1. PtCoO2 on AlP(001): ML-r²SCAN interface energy -3.52 J/m2
2. ScRe2–SiGe (110) interface: ML-r²SCAN interface energy 0.24 J/m2
3. PdSi on InAs(110): ML-r²SCAN interface energy 0.64 J/m2
4. TiAl3–GaN (0001) interface: ML-r²SCAN interface energy -0.90 J/m2
5. Ca2N on InAs(001): ML-r²SCAN interface energy -0.98 J/m2
6. Pd3B on diamond(111): ML-r²SCAN interface energy 3.74 J/m2
7. TiZn3–GaN (0001) interface: ML-r²SCAN interface energy 0.30 J/m2
8. GdB6 on GaSb(110): ML-r²SCAN interface energy 0.93 J/m2
9. ZrGa–AlGaN2 (000-1) interface: ML-r²SCAN interface energy 0.60 J/m2
10. Nb5Te4–AlN (0001) interface: ML-r²SCAN interface energy 1.95 J/m2
11. YSb–AlGaAs2 (001) interface: ML-r²SCAN interface energy 0.33 J/m2
12. PtSi–Ga2AsP (110) interface: ML-r²SCAN interface energy 0.77 J/m2
13. NbNi3–AlGaN2 (0001) interface: ML-r²SCAN interface energy 1.97 J/m2
14. Cr3Ga on Si(111): ML-r²SCAN interface energy 0.95 J/m2
15. VSi2–AlAs (001) interface: ML-r²SCAN interface energy 1.88 J/m2
16. Lu3Si5 on Ga2AsSb(110): ML-r²SCAN interface energy 0.15 J/m2
17. MgB2 on InAlP2(110): ML-r²SCAN interface energy 0.73 J/m2
18. FeCo2Si–GaN (000-1) interface: ML-r²SCAN interface energy 2.82 J/m2
19. Mg5Ga2–AlN (10-10) interface: ML-r²SCAN interface energy 1.63 J/m2
20. Zr6FeAl2–c-BN (001) interface: ML-r²SCAN interface energy 2.87 J/m2
21. Mo3Si–AlN (000-1) interface: ML-r²SCAN interface energy 2.62 J/m2
22. TiFe2Ga–ZnS (001) interface: ML-r²SCAN interface energy 0.33 J/m2
23. Rh2Si–CdS (000-1) interface: ML-r²SCAN interface energy 1.16 J/m2
24. Zr3Au–AlGaN2 (000-1) interface: ML-r²SCAN interface energy -0.61 J/m2
25. NiGa–InGaP2 (001) interface: ML-r²SCAN interface energy 0.78 J/m2
26. Pd5B2–AlGaN2 (10-10) interface: ML-r²SCAN interface energy 1.52 J/m2
27. HfIr3–Ga2AsP (110) interface: ML-r²SCAN interface energy 0.60 J/m2
28. PtBi–AlP (110) interface: ML-r²SCAN interface energy 0.63 J/m2
29. Rh2P–Si (110) interface, with Y segregated at the interface: ML-r²SCAN interface energy -0.43 J/m2
30. YSe–InAlAs2 (001) interface: ML-r²SCAN interface energy -0.10 J/m2
31. LaSi–Cd2SeTe (001) interface: ML-r²SCAN interface energy -1.22 J/m2
32. ErSb on Si(110): ML-r²SCAN interface energy 1.07 J/m2